Estimated by a model fitted to DFT

Zn (0001) with a Mo2GaC (10-10) overlayer was studied in ML-predicted r2SCAN+rVV10, where its ideal work of separation equals 1.86 J/m^2.

Cmcm LaRh(010) on Pm-3m PdCu3(100) was studied in ML-predicted r2SCAN+rVV10, where its ideal work of separation equals 2.52 J/m^2.

4H SiC (10-10) with a Zr3AlN (001) overlayer was studied in ML-predicted r2SCAN+rVV10 (remark: this method failed a lab check: work of separation), where its ideal work of separation equals 3.55 J/m^2.

P21/c LaTaO4(100) on Pnma LaGaO3(001) was studied in ML-predicted r2SCAN+rVV10, where its ideal work of separation equals 1.58 J/m^2.